Machine-learning estimates, not calculations

formula  case  method  result
hexagonal lanthanum sesquioxide  complex formed by In replacing La and Si replacing La (InLa–SiLa)  ML-predicted HSE06  E_bind (E_F = E_v + E_g/2, energy released on pairing) 0.33 eV
monoclinic gallium sesquioxide  complex formed by In replacing Ga and interstitial Na (In_Ga–Na_i)  surrogate HSE06  E_bind (neutral defects, energy released on pairing) 0.05 eV